Estimates for ideal, clean interfaces

compound; method; remark; work of separation W_sep [J m⁻²]
Ta4AlC3(0001) [P6_3/mmc] on a Mg3Nb6O11(0001) [P-3m1] substrate; surrogate r²SCAN+rVV10; this method failed a lab check: work of separation; 1.6
Pm-3m MgAu(110) on Pnma LaYO3(001); surrogate r²SCAN+rVV10; this method failed a lab check: work of separation; 1.1
W5Si3(101) [I4/mcm] on a SrCaSn(100) [Pnma] substrate; surrogate r²SCAN+rVV10; this method failed a lab check: work of separation; 2
BaTiO3(100) [P4mm] on a SrZn2P2(0001) [P-3m1] substrate; surrogate r²SCAN+rVV10; -; 0.9
Ir3Si4(100) [Pnma] on a RbSmO2(10-14) [R-3m] substrate; surrogate r²SCAN+rVV10; this method failed a lab check: work of separation; 1.2
I4/mmm Ca4As2O(001) on C2/m Al2O3(100); surrogate r²SCAN+rVV10; -; 0.5
Ta4AlC3(0001) [P6_3/mmc] on a PdSi(111) [Pnma] substrate; surrogate r²SCAN+rVV10; -; 4.3
LaTe(100) [Fm-3m] on a SnO2(110) [P4_2/mnm] substrate; surrogate r²SCAN+rVV10; this method failed a lab check: work of separation; 2.3
Fddd TiGe2(010) on Fd-3m Pd13Te3(111); surrogate r²SCAN+rVV10; -; 3.1
ThTe(110) [Pm-3m] on a BaTiO3(100) [P4mm] substrate; surrogate r²SCAN+rVV10; this method failed a lab check: work of separation; 2.5
LaRh2(110) [Fd-3m] on a BaHBr(001) [P4/nmm] substrate; surrogate r²SCAN+rVV10; this method failed a lab check: work of separation; 0.7
NbTe2(10-1) [C2/m] on a LaNi2(100) [Fd-3m] substrate; surrogate r²SCAN+rVV10; -; 1.8
MgO(110)–CoAl(110) interface; surrogate r²SCAN+rVV10; this method failed a lab check: a work of adhesion's change between two substrates; 2.1
RuAl(100) [Pm-3m] on a TaRu(111) [P4/mmm] substrate; surrogate r²SCAN+rVV10; -; 6.4
VH2(110) [Fm-3m] on a TiAl3(101) [I4/mmm] substrate; surrogate r²SCAN+rVV10; -; 2.9
C(100) [Fd-3m] on a Ba2OTe(001) [P4/nmm] substrate; surrogate r²SCAN+rVV10; -; 0.6
In(101) [I4/mmm] on a HoMg(100) [Pm-3m] substrate; surrogate r²SCAN+rVV10; -; 2.2
HoRh(110) [Pm-3m] on a Pt2Si3(0001) [P6_3/mmc] substrate; surrogate r²SCAN+rVV10; -; 3.3
Pd3Sn(110) [Pm-3m] on a ThGe(100) [Fm-3m] substrate; surrogate r²SCAN+rVV10; -; 2.9
P63/mmc Ru(10-10) on Fd-3m ZnCr2O4(100); surrogate r²SCAN+rVV10; this method failed a lab check: work of separation; 2.4
Lu(0001) [P6_3/mmc] on a Ni3S2(21-31) [R32] substrate; surrogate r²SCAN+rVV10; -; 3.4
W(110) [Im-3m] on a LaAsTe(100) [Pnma] substrate; surrogate r²SCAN+rVV10; this method failed a lab check: work of separation; 2.1
InSe(0001) [P-6m2] on a Mg3Sb2(0001) [P-3m1] substrate; surrogate r²SCAN+rVV10; -; 0.4
I4/mmm TiAl3(112) on Fm-3m La(111); surrogate r²SCAN+rVV10; -; 2.2